Estimates from a network trained on simulations for real and hypothetical materials:

Task: estimate the ML-r2SCAN result for YSrAu (P-6m2).
Answer: lowest plasma frequency 2.31 eV

Task: estimate the ML-r2SCAN result for Cu4ZnGa2 (Immm).
Answer: lowest plasma frequency 6.71 eV

Q: What does ML-r2SCAN give for Rh3Zn2Sn2 (R3m)?
A: The lowest plasma frequency is 4.04 eV.

Q: What does ML-r2SCAN give for Ca3Ag4In7 (C2/m)?
A: The lowest plasma frequency is 3.54 eV.

Q: What does ML-r2SCAN give for MnMg6Ag (C2/m)?
A: The lowest plasma frequency is 4.34 eV.

Task: estimate the ML-r2SCAN result for Sc3NbN4 (Cmmm).
Answer: lowest plasma frequency 4.70 eV

Q: What does ML-r2SCAN give for Al3Re3IrPt (P4/mmm)?
A: The lowest plasma frequency is 3.08 eV.

Task: estimate the ML-r2SCAN result for NiZrPt11 (C2/m).
Answer: lowest plasma frequency 3.42 eV